Surrogate-model predictions

zinc-blende GaAs, Ga on As's site next to Hf on Ga's site / ML-predicted HSE06 / energy gain upon Ga_As(-1) + Hf_Ga(+1) → Ga_As–Hf_Ga(0): 0.61 eV
zinc-blende GaP, C atom occupying a P site paired with interstitial K / ML-estimated HSE06 / complex binding energy with E_F at the conduction band's bottom: 0.47 eV
monoclinic ZrO2, Nb on Zr's site next to Ti on Zr's site / ML-predicted HSE06 / binding energy of the neutral pair: 0.36 eV
4H-CSi, native C interstitial complexed with vanadium incorporated on the C sublattice / ML-estimated DFT-HSE06 / pair binding energy (neutral pair from neutral constituents, > 0 is attractive): 1.92 eV
sphalerite ZnSe, Mo_Zn-Y_Zn pair / surrogate HSE06 / energy lowering upon pairing, Mo_Zn(0) + Y_Zn(+1) → Mo_Zn–Y_Zn(+1): 0.18 eV
2H-MoS2 (space group P63/mmc), nearest-neighbour configuration of a single S vacancy and Ge occupying one Mo site / ML-HSE06 / Fermi-level-dependent binding energy at mid-gap: 0.81 eV
wurtzite GaN (space group P63mc), complex of substitutional B on the Ga sublattice and W at a Ga site / ML-HSE06 / binding energy (positive if they attract) (between neutral defects): 0.27 eV
bulk 2H-WS2, one As atom in place of a host S atom adjacent to Mo at a site normally held by W / surrogate HSE06 / binding energy (positive if they attract) (between neutral defects): -0.02 eV
monoclinic HfO2 (space group P21/c), complex of an extra Mn atom between lattice sites and substitutional Si on the Hf site at nearest-neighbour separation / ML-estimated HSE06 / charge-conserving binding energy for Si_Hf(0) + Mn_i(+1) → Si_Hf–Mn_i(+1): 1.54 eV
silicon, Re on Si's site next to interstitial N / estimated HSE06 / binding energy for all-neutral constituents: 1.76 eV
zircon, ZrSiO4, Lu_Si substitutional defect next to a single Cr interstitial / estimated HSE06 / neutral complex dissociation energy: 4.41 eV
bixbyite In2O3 (space group Ia-3), C on O's site next to interstitial vanadium (V, which isn't a vacancy) / ML-HSE06 / binding energy (positive if they attract) (between neutral defects): 1.69 eV
InGaZnO4 (space group P2/m), nearest-neighbour configuration of Al at a site normally held by Ga and substitutional Ta on the In site, an ordered alloy / ML-estimated HSE06 / pair binding energy (Al_Ga(0) + Ta_In(+2) → Al_Ga–Ta_In(+2)): 0.04 eV
diamond, Cr on C's site next to Sc on C's site / ML-predicted HSE06 / energy released by the reaction Cr_C(+1) + Sc_C(-1) → Cr_C–Sc_C(0): 2.52 eV
HfZrO4 (space group Pc), interstitial N beside substitutional Al on the Zr sublattice, an ordered alloy / estimated HSE06 / pair binding energy at total charge +2: 2.18 eV
β-Ga2O3, yttrium substituting for gallium paired with yttrium in place of one gallium atom / surrogate HSE06 / binding energy, neutral complex from neutral partners: -0.02 eV
diamond-cubic Ge, interstitial O next to interstitial O / surrogate HSE06 / binding energy associated with O_i(0) + O_i(0) → O_i–O_i(0): 0.6 eV
2H-WSe2 (space group P63/mmc), Zr on the W sublattice in the first coordination shell of substitutional Sc on the W site / surrogate HSE06 / binding energy, neutral complex from neutral partners: 0.72 eV
β-Si3N4, nearest-neighbor pair of a Na_i interstitial and substitutional scandium on the silicon sublattice / ML-HSE06 / defect-pair binding energy for Sc_Si(0) + Na_i(+1) → Sc_Si–Na_i(+1): 0.45 eV
C-type Y2O3, complex of In at an Y site and a H_i interstitial / surrogate HSE06 / neutral binding energy: 0.36 eV
romarchite (SnO), K_Sn substitution paired with a La atom occupying a Sn site / surrogate HSE06 / defect-pair binding energy for K_Sn(-1) + La_Sn(-1) → K_Sn–La_Sn(-2): -0.11 eV
zinc-blende GaSb (space group F-43m), vacancy of Ga next to interstitial Cu / ML-estimated HSE06 / binding energy (positive if they attract) (v_Ga(-1) + Cu_i(+1) → v_Ga–Cu_i(0)): 0.71 eV
wurtzite ZnO, single Na atom replacing Zn with an extra C atom between lattice sites as its nearest neighbour / ML-estimated HSE06 / binding energy (positive if they attract) (Na_Zn(-1) + C_i(0) → Na_Zn–C_i(-1)): 0.38 eV
bulk hexagonal BN, nearest-neighbor pair of an extra, interstitial Na atom and F substituting for N / estimated HSE06 / complex binding energy for total charge +1: 0.83 eV
sapphire (Al2O3), W_Al substitution next to Zn at an Al site / estimated HSE06 / binding energy associated with W_Al(-2) + Zn_Al(-1) → W_Al–Zn_Al(-3): -0.67 eV
hafnon (HfSiO4), complex of a W_Hf substitution and a V_Hf vacancy / surrogate HSE06 / binding energy of the pair in charge state -3: 1.47 eV
wurtzite AlN (space group P63mc), In_Al-Nb_Al complex / ML-HSE06 / binding energy (positive if they attract) (Fermi level at mid-gap): 0.01 eV
hexagonal La2O3, As in place of one La atom paired with substitutional Mo on the La sublattice / ML-HSE06 / energy lowering upon pairing, As_La(-4) + Mo_La(-1) → As_La–Mo_La(-5): 0.48 eV
zinc-blende ZnS, In on Zn's site next to interstitial Fe / ML-HSE06 / binding energy, neutral complex from neutral partners: 0.19 eV
rutile SnO2 (space group P42/mnm), Zr on Sn's site next to interstitial Cu / ML-estimated HSE06 / binding energy for Zr_Sn(0) + Cu_i(+3) → Zr_Sn–Cu_i(+3): 0.34 eV
zinc-blende SiGe (space group F-43m), complex of one Zr atom in place of a host Ge atom and one As atom in place of a host Si atom at nearest-neighbour separation, an ordered alloy / estimated HSE06 / energy released by the reaction As_Si(+1) + Zr_Ge(0) + e⁻ → As_Si–Zr_Ge(0): 0.39 eV
zinc-blende CdTe, nearest-neighbour configuration of a single Ba atom replacing Cd and interstitial C / ML-estimated HSE06 / equilibrium binding energy at the valence band's top: 0.32 eV